Estimates, from a fitted model

For each compound: ML-estimated highest zone-center phonon frequency [cm⁻¹]; ML-estimated Young modulus [GPa]; ML-estimated Debye temperature Θ_D [K]; ML-estimated shear modulus [GPa]
Bi<sub>2</sub>Te<sub>7</sub>Br<sub>8</sub>: 198, 22.2, 132, 8.7
Nb<sub>0.05</sub>C<sub>0.95</sub>: 1526, 366, 1003, 156
BaBi<sub>2</sub>Te<sub>4</sub>: 130, 45.7, 159, 18.1
Ba<sub>2</sub>Co(BO<sub>3</sub>)<sub>2</sub>: 1252, 97, 377, 38.0
LiAsO2: 821, 52, 340, 20.4
In<sub>0.85</sub>Ga<sub>0.15</sub>P: 348, 90, 316, 35.6
LiPd<sub>2</sub>: 318, 111, 290, 40.5
KPMo<sub>2</sub>O<sub>8</sub> [P2<sub>1</sub>/m]: 1136, 52, 321, 21.3
Sc₃NaO₅: 703, 187, 633, 73
Tl2Sb2S3O12: 1120, 30.6, 212, 12.4
SrCdC<sub>2</sub>O<sub>6</sub>: 1422, 82, 387, 31.5
CdNi2.25Cu0.75N: 577, 152, 305, 57
CaIr<sub>0.8</sub>Rh<sub>0.2</sub>O<sub>3</sub>: 683, 166, 395, 62
KRb₂GaAg₃F₉: 511, 47.1, 255, 18.1
Na<sub>4</sub>Ge<sub>3</sub>WS<sub>11</sub>: 495, 26.8, 214, 10.4
Ga<sub>5</sub>C<sub>3</sub>N: 891, 219, 498, 90
F<sub>6</sub>Li<sub>2</sub>Si: 772, 65, 468, 28.0
Lu6Al4S15: 457, 82, 287, 31.3
NbGa: 275, 218, 394, 82
Zr<sub>6</sub>RuC<sub>4</sub>: 586, 271, 478, 109
CsMnHgF5: 507, 45.6, 209, 17.4
NbGeAs [P4/nmm]: 297, 213, 423, 87
MoS<sub>0.05</sub>Se<sub>1.95</sub>: 379, 81, 255, 33.6
NaAuN2: 1331, 45.4, 223, 17.7